Rough figures, taken from calculations and perturbed at random

Task: estimate the approximate HSE06 result for Mg at the Si position next to B at the C position in 4H-SiC [P6₃mc] (remark: B_C–Mg_Si can rearrange into a lower defect).
Answer: double acceptor level (1−/2−) above E_v 1.99 eV